Machine-learning estimates, not calculations

When the F_As-V_As pair, q = +3 in zinc-blende AlAs is calculated with estimated r2SCAN, the migration barrier is 2.34 eV.

We ran ML-estimated r2SCAN on the -1 state of Br in interstitial configuration in SnO (tetragonal) and found that its migration energy is 0.26 eV.

We ran ML-predicted r2SCAN on the +5 state of interstitial Bi atoms in rhombohedral LiTaO3 and found that its activation energy for migration is 3.57 eV.

When Br atom at an interstitial site [+1] in La2O3 (P-3m1) (hexagonal) is calculated with ML-predicted HSE06, the diffusion barrier is 1.05 eV.

When Ga migration by the interstitial mechanism in Cu2O (Pn-3m) (cuprite, charge +3) is calculated with ML-estimated HSE06, the migration enthalpy is 0.61 eV.

We ran ML-predicted DFT (r2SCAN) on interstitial vanadium diffusion in GaP (gallium monophosphide) (#216) (zinc-blende, +2 charge state) and found that its migration barrier is 1.46 eV.

When Se hopping via vacancies in TiO2 (I41/amd) (anatase, on O's site, paired with a vacancy of O, charge 0) is calculated with ML-estimated HSE06, the migration barrier is 2.88 eV.

When interstitial Ga carrying total charge -1 in monoclinic ZrO2 is calculated with surrogate HSE06, the kinetic barrier to long-range diffusion is 2.09 eV.

When vacancy-mediated C_O (V_O partner), q = 0 in BeO (P63mc) (wurtzite) is calculated with estimated r2SCAN, the migration barrier is 4.32 eV.

When Hf_Zn–V_Zn pair [0] in ZnTe (zinc-blende) is calculated with estimated r2SCAN, the migration barrier is 1.56 eV.

When the -1 state of substitutional P on the O sublattice diffusing with a O vacancy in bixbyite In2O3 is calculated with ML-HSE06, the migration energy is 2.79 eV.

We ran ML-r2SCAN on Te hopping via vacancies in Sc2O3 (Ia-3) (bixbyite, on O's site, paired with a vacancy of O, charge 0) and found that its energy barrier for diffusion (excluding formation) is 3.26 eV.